Estimated by a model fitted to DFT

At the ML-estimated r2SCAN+rVV10 level, orthorhombic Ti9Se2(100)/rhombohedral NaYS2(0001) (remark: this method failed a lab check: work of separation) shows an interfacial work of separation of 0.78 J m-2.
According to ML-estimated r2SCAN+rVV10, tetragonal LaOCl(001)/trigonal La2O2S(0001) has an interfacial work of separation of 0.36 J m-2.
At the ML-estimated r2SCAN+rVV10 level, monoclinic TaSe3(10-2)/rhombohedral Ge4As2Te7(0001) (remark: this method failed a lab check: work of separation) shows an interfacial work of separation of 0.22 J m-2.
According to ML-estimated r2SCAN+rVV10, I4/mmm TiAl3(001) on Fm-3m ZrB12(100) has an interfacial work of separation of 4.58 J m-2.